Approximate values from a learned model for materials that may not exist (not calculations)

ML-r2SCAN run on RhBi on ZnTe(001) finished: interfacial energy per unit area (γ_int) = 0.61 J/m²